- rhombohedral Sb(0001)/monoclinic BaO₂H₂(001): ML-r2SCAN+rVV10 (remark: this method failed a lab check) work of separation per unit area 0.28 J m⁻²